Predictions of a model fitted to DFT:

Fm-3m TiN(100) on Pmn21 AgCd2GaS4(100) was studied in ML-r²SCAN+rVV10 with HSE06 band edges (remark: this method failed a lab check), where its n-type Schottky barrier height equals 0.4 eV. P63/mmc Ti3Al(10-10) on Pm-3m CsPbCl3(100), fit 3 was studied in ML-r²SCAN+rVV10 with HSE06 band edges (remark: this method failed a lab check), where its n-type Schottky barrier height equals 0.7 eV. cubic MgAu (111) on top of orthorhombic Ca<sub>2</sub>Sn (001) was studied in ML-r²SCAN+rVV10 with HSE06 band edges (remark: this method failed a lab check), where its n-type Schottky barrier height equals 0.5 eV. Within ML-r²SCAN+rVV10 with HSE06 band edges, Fm-3m Au(111) on Pbca ZnAs(010), fit 2 (remark: this method failed a lab check) is found to have an n-type Schottky barrier height of 0.9 eV. hexagonal Ti (10-11) on top of zinc-blende BN (100), lattice match 2 was studied in ML-r²SCAN+rVV10 with HSE06 band edges (remark: this method failed a lab check), where its n-type Schottky barrier height equals 2.4 eV. Within ML-r²SCAN+rVV10 with HSE06 band edges, face-centered cubic Al (100) on top of cubic CdTe (110) (remark: this method failed a lab check) is found to have an n-type Schottky barrier height of 0.2 eV. cubic RuAl (100) on top of trigonal BaMg<sub>2</sub>P<sub>2</sub> (10-11) was studied in ML-r²SCAN+rVV10 with HSE06 band edges (remark: this method failed a lab check), where its n-type Schottky barrier height equals 0.2 eV. cubic TiN (100) on top of tetragonal ZnGa<sub>2</sub>S<sub>4</sub> (100) was studied in ML-r²SCAN+rVV10 with HSE06 band edges (remark: this method failed a lab check), where its n-type Schottky barrier height equals 1.0 eV. Within ML-r²SCAN+rVV10 with HSE06 band edges, hexagonal Nd (0001) on top of cubic BaZrO<sub>3</sub> (110) (remark: this method failed a lab check; 4f levels left out) is found to have an n-type Schottky barrier height of 0.2 eV. Within ML-r²SCAN+rVV10 with HSE06 band edges, L12-ordered CuAu<sub>3</sub> (110) on top of tetragonal AgLaOS (001), lattice match 4 (remark: this method failed a lab check) is found to have an n-type Schottky barrier height of 1.5 eV. hexagonal Yb<sub>3</sub>Si<sub>5</sub> (10-10) on top of zircon-type CaCrO<sub>4</sub> (101) was studied in ML-r²SCAN+rVV10 with HSE06 band edges (remark: this method failed a lab check), where its n-type Schottky barrier height equals 0.3 eV. hexagonal TaB<sub>2</sub> (10-11) on top of chalcopyrite MgGeAs<sub>2</sub> (100) was studied in ML-r²SCAN+rVV10 with HSE06 band edges (remark: this method failed a lab check), where its n-type Schottky barrier height equals 0.9 eV. MgCu2-type NdPt<sub>2</sub> (111) on top of orthorhombic BeSiN<sub>2</sub> (010) was studied in ML-r²SCAN+rVV10 with HSE06 band edges (remark: this method failed a lab check; 4f levels left out), where its n-type Schottky barrier height equals 3.6 eV. trigonal Ti<sub>6</sub>O (0001) on top of orthorhombic CdP<sub>2</sub> (100) was studied in ML-r²SCAN+rVV10 with HSE06 band edges (remark: this method failed a lab check), where its n-type Schottky barrier height equals 0.9 eV. Within ML-r²SCAN+rVV10 with HSE06 band edges, R-3m Sb(0001) on Pnma Sb2Se3(101), fit 2 (remark: this method failed a lab check) is found to have an n-type Schottky barrier height of 0.0 eV. Within ML-r²SCAN+rVV10 with HSE06 band edges, CsCl-type VTc (111) on top of monoclinic ScTaO<sub>4</sub> (010) (remark: this method failed a lab check) is found to have an n-type Schottky barrier height of 1.3 eV.